These calculated values have been blurred a little, so none is exact

Task: estimate the approximate HSE06 result for the 1NN complex of the Si-on-Al substitution with the Mg-on-Al substitution in wurtzite AlN.
Answer: association energy for Mg_Al(-1) + Si_Al(+1) → Mg_Al–Si_Al(0) 0.84 eV

Q: What does approximate HSE06 give for P occupying one Si site and H at an interstitial site side by side in 4H-SiC?
A: The +2/0 charge-state transition energy above the VBM is 0.93 eV.

Q: What does approximate r2SCAN give for Be on B moving with a neighbouring V_B in the -4 charge state in BAs (F-43m) (zinc-blende) (remark: The guest and the vacancy have formal charges of one sign, so they may repel, and be kept together only by the definition; In r2SCAN a form with the empty site further from the guest, or the host further rearranged, lies up to 0.3 eV below the lowest compact form; The r2SCAN search in 216 sites also met a path whose top is at only about 3.1 eV)?
A: The kinetic barrier to long-range diffusion (in all three dimensions) is 3.88 eV.

Q: What does approximate HSE06 give for a complex of a single F atom replacing O and one Mg atom in place of a host Ti atom at nearest-neighbour separation in rutile TiO2 (remark: sensitive to the host's soft mode; the host may rearrange around F_O–Mg_Ti(+1))?
A: The E(+1/-1) − E_VBM is 0.41 eV.

Task: estimate the approximate HSE06 result for Ta substituting for Hf next to Al substituting for Hf in monoclinic HfO2 (remark: the host may rearrange around Al_Hf–Ta_Hf(+2)).
Answer: ε(+2/+1) − E_V 0.3 eV

Q: What does approximate HSE06 give for a hydrogen interstitial next to an extra, interstitial hydrogen atom in Hf0.5Zr0.5O2 in hafnia's polar orthorhombic form, with Hf and Zr in alternate (001) planes?
A: The transition level above valence band (+2/0) is 3.29 eV.

Task: estimate the approximate HSE06 result for Zr on Y's site next to interstitial H in cubic Y2O3.
Answer: ε(+2/0) − E_V 3.23 eV

Q: What does approximate HSE06 give for the nearest-neighbour configuration of O occupying one As site and the Sn-on-Ga substitution in zinc-blende GaAs (F-43m)?
A: The binding energy of the pair in charge state +2 is 0.11 eV.